We used a machine-learned model to estimate what the named method would give for every value below; these are not calculations or measurements. Some random noise has been added.

In the surrogate DFT-HSE06 description of the hydrogen-copper pair (H_S–Cu_i) in tungstenite (tungsten disulfide) (P6_3/mmc), the binding energy Eb for neutral defects (positive if bound) is 1.26 eV.
Within surrogate DFT-HSE06, the complex binding energy for neutral defects (energy released on pairing) for Pt incorporated on the Zr sublattice neighboring Li incorporated on the Zr sublattice (PtZr–LiZr) in zircon-type ZrSiO4 comes to 1.9 eV.
Based on surrogate DFT-HSE06, the binding energy of the complex (neutral defects, positive means attraction) for a Ge(W)-Cr(W) pair in 2H-Se2W is estimated at about 0.7 eV.
In the case of a vacancy of Si next to interstitial Na in Si2N2O (Cmc21), the pair binding energy for neutral pair from neutral constituents (positive = bound) from surrogate DFT-HSE06 is 5.89 eV.
Within surrogate DFT-HSE06, the pairing energy (neutral pair from neutral constituents, > 0 is attractive) for the Mo–Na complex (Moᵢ–Naᵢ) in zinc-blende CdTe (No. 216) comes to 0.5 eV.
In the surrogate DFT-HSE06 description of a chromium–hydrogen defect pair (Cr_La–H_O) in rhombohedral AlLaO3 (#167), the pair binding energy for neutral defects (positive if bound) is 0.48 eV.
We consider a W interstitial paired with an O-for-F substitution in cubic CaF2, for which the surrogate DFT-HSE06 binding energy of the complex (neutral pair from neutral constituents, positive if bound) is about 6.79 eV.
For a defect pair of a Co-for-Ti substitution and interstitial vanadium in antiferrodistortive STO, the binding energy Eb (energy cost of separating the pair) for neutral defects expected from surrogate DFT-HSE06 is 5.1 eV.
